GaBeAsTe [Pna2_1, No. 33], Ga_i center | ML-r2SCAN+rVV10 with HSE06 band edges (remark: further charges may be stable) | acceptor level (0/-) above Ev 1.71 eV